# Estimates from a network trained on simulations for real and hypothetical materials

compound  space group  theory  remark  result
Pmmn Cu3Sn(001) deposited on P-3m1 SrMg2Sb2(10-11)  -  ML-r2SCAN+rVV10  this method failed a lab check  work of separation 0.81 J/m2
RhNiHf2  P21/m, No. 11  ML-r²SCAN  -  modulus of rigidity 43.5 GPa
Ti2Ga5Al4  P-1  ML-r²SCAN  -  bulk modulus 98 GPa
Os(0001) on LaAlO3(11−20) (rhombohedral perovskite structure)  -  ML-r2SCAN+rVV10 with HSE06 band edges  -  electron Schottky barrier 1.89 eV